Neural-network predictions (not calculations).

With ML-r2SCAN+rVV10, we obtain for Fm-3m PtIn2(110) on P4/nmm PaAs2(001) (remark: this method failed a lab check) a W<sub>sep</sub> of 1.29 J/m^2.
With ML-r2SCAN+rVV10, we obtain for the hexagonal MoS<sub>2</sub>(0001)/fluorite-type PtIn<sub>2</sub>(111) interface (remark: this method failed a lab check) a W<sub>sep</sub> of 0.51 J/m^2.
Calculations on the body-centered cubic Li(110)/rhombohedral ZnPtF<sub>6</sub>(01-12) interface with ML-r2SCAN+rVV10 (remark: this method failed a lab check) yield a W<sub>sep</sub> of 5.25 J/m^2.
With ML-r2SCAN+rVV10, we obtain for the cubic Cs<sub>2</sub>TeCl<sub>6</sub>(100)/4H SiC(11-20) interface (remark: this method failed a lab check) a W<sub>sep</sub> of 0.36 J/m^2.